{"compound": "MnNb6Sn3Sb", "space_group": "Pnma", "method": "ML-r2SCAN meta-GGA", "imaginary part of the interband dielectric function at 3 eV": 16.2}
{"compound": "Ca2MgGe3", "space_group": "Fmmm", "method": "ML-r2SCAN meta-GGA", "imaginary part of the interband dielectric function at 3 eV": 15.9}
{"compound": "Ni8Ga", "space_group": "I4/mmm", "method": "ML-r2SCAN meta-GGA", "imaginary part of the interband dielectric function at 3 eV": 10.2}
{"compound": "RhCu2Te8", "space_group": "C2/m", "method": "ML-r2SCAN+rVV10", "imaginary part of the interband dielectric function at 3 eV": 10.3}
{"compound": "Mg2Ni3Al", "space_group": "Cmmm", "method": "ML-r2SCAN meta-GGA", "imaginary part of the interband dielectric function at 3 eV": 9.3}
{"compound": "PtSn2", "space_group": "P-3m1", "method": "ML-r2SCAN meta-GGA", "imaginary part of the interband dielectric function at 3 eV": 13.9}
{"compound": "Lu3PtAl3Ge2", "space_group": "P-62m", "method": "ML-r2SCAN meta-GGA", "imaginary part of the interband dielectric function at 3 eV": 19.4}
{"compound": "Ti3PdZn2", "space_group": "Cmmm", "method": "ML-r2SCAN meta-GGA", "imaginary part of the interband dielectric function at 3 eV": 12.0}